Machine-learning estimates for known or invented materials (not simulated directly):

ML-r2SCAN meta-GGA gives Ga2Sc2Ca5O10 [P-1] a shear modulus of elasticity of 71 GPa.

ML-r2SCAN+U gives TiCe2I2Cl2F [P63mc] a shear modulus of elasticity of 11.9 GPa.

ML-r2SCAN meta-GGA predicts that Ti8AgAl2Pb4N4 [Pm] has a shear modulus of elasticity of 39.9 GPa.

ML-r2SCAN meta-GGA predicts that Mn2Re2Si4PdW2 [P-62m] has a shear modulus of elasticity of 101 GPa.